| compound | space group | functional | longitudinal d_max [pC/N] |
|---|---|---|---|
| orthorhombic C₂H₆KN₄O₄Pa | #43 | ML-r²SCAN+rVV10 and r²SCAN | 5.8 |
| orthorhombic ordered Mg₀.₅Cd₀.₅Se | #26 | ML-r²SCAN and PBEsol+U | 7.8 |